Estimates, from a fitted model

By comparison, the ML-estimated atomic volume of YbSc<sub>2</sub>Si<sub>2</sub> is 21 Å³ per atom.